Recall that the ML-estimated linear thermal expansion coefficient of Mg3NiS0.94O3.06 is 5.5 ×10⁻⁶ K⁻¹. Recall that the ML-estimated linear thermal expansion coefficient of Lu3TiS (lutetium titanium sulfide) is 12 ×10⁻⁶ K⁻¹.